Values estimated by a neural network for real and hypothetical materials (not calculations).

crystal; space group; case; functional; remark; result
Rb2CrI4; I4/mmm; -; ML-r2SCAN+U+rVV10; -; predicted band gap 0.00 eV
lithium niobate-structured LiTaO₃(112̄0) covered by Sc(0001); -; -; ML-r2SCAN+rVV10; this method failed a lab check; work of separation W_sep 2.84 J/m2
(0001)-oriented K₂Mg₃H₈ surface; #166; -; ML-DFT (r2SCAN); -; VBM depth below vacuum 3.30 eV
TiRhPtZn; F-43m; (110) surface; ML-RPBE; -; E_ads(H) from RPBE -0.40 eV
K₃Y₂ScS₆; #12; -; ML-HSE06+D3; -; formation enthalpy -2.08 eV/atom
GaAs(110) [F4̄3m]/Pd₃S(110) [Cmcm] stack; -; -; ML-r2SCAN+rVV10; this method failed a lab check; work of separation W_sep 1.93 J/m2
YTiNbO₆; #14; at 300 K; ML-r2SCAN+U; -; isotopically pure lattice thermal conductivity 3.9 W m⁻¹ K⁻¹
(001)-oriented VP₂ surface; #12; -; ML-DFT (r2SCAN); -; surface energy γ 1.70 J/m2
junction between Al₀.₂₅Ga₀.₇₅As₀.₆₂₅P₀.₃₇₅ and AlₓGa₁₋ₓP (x = 0.5), strained to Al₀.₃₇₅Ga₀.₆₂₅P (001); -; -; ML-HSE06+SOC; this method failed a lab check; ΔE_v (Al₀.₂₅Ga₀.₇₅As₀.₆₂₅P₀.₃₇₅ relative to Al₀.₅Ga₀.₅P) 0.64 eV
(131)-oriented CsPt₂Si₂ surface; #69; -; ML-DFT (r2SCAN); -; WF 3.25 eV
SrCuO2; P6/mmm; -; ML-r2SCAN+U; -; formation enthalpy -1.80 eV/atom
SrCaAl₄O₈; #4; -; ML-DFT (r2SCAN); -; formation enthalpy -3.33 eV/atom
Li₅Cu₅GeC; #12; -; ML-DFT (r2SCAN); -; formation enthalpy -0.08 eV/atom
amorphous GeSeS (atomic ratio Ge:Se:S = 12:52:36); -; -; ML-r2SCAN+rVV10; a learned potential made the glass; ΔE_form -0.01 eV/atom
junction between In₀.₈₁₂₅Ga₀.₁₈₇₅As₀.₈₇₅Sb₀.₁₂₅ and In₀.₁₈₇₅Al₀.₈₁₂₅As₀.₄₃₇₅Sb₀.₅₆₂₅, strained to InP (001); -; -; ML-HSE06+SOC; this method failed a lab check; ΔE_v (In₀.₈₁₂₅Ga₀.₁₈₇₅As₀.₈₇₅Sb₀.₁₂₅ relative to In₀.₁₈₇₅Al₀.₈₁₂₅As₀.₄₃₇₅Sb₀.₅₆₂₅) 0.08 eV
LuGaF6; C2/m; -; ML-r2SCAN+rVV10; -; valence-band hole effective mass 4.3 m₀
Ba2FeSbSe5; Pnma; (011) surface; ML-r2SCAN+rVV10; -; surface energy γ 0.43 J/m2
MgSnN₂; #156; -; ML-hybrid DFT (HSE06); -; predicted band gap 2.51 eV
C5H3N3OS; C2/c; -; ML-r2SCAN+rVV10; -; m_e* 4.5 m₀
(130)-oriented CsLaHgTe₃ surface; #63; -; ML-r2SCAN+rVV10; -; surface energy γ 0.35 J/m2
(101̄4)-oriented BaMg₂In₃ surface; #194; -; ML-DFT (r2SCAN); -; WF 3.41 eV
(123)-oriented Na₅Tm₄Si₄O₁₆F surface; #82; -; ML-DFT (r2SCAN); -; surface energy γ 1.23 J/m2
Mg₃Zr₄HgTe₁₂; #13; -; ML-r2SCAN+rVV10; -; intraband plasma frequency 0.69 eV
YSc₂Zn₃N₃O₃; #29; -; ML-DFT (r2SCAN); without LO-TO splitting; maximum zone-center phonon frequency (no LO-TO splitting) 667 cm^-1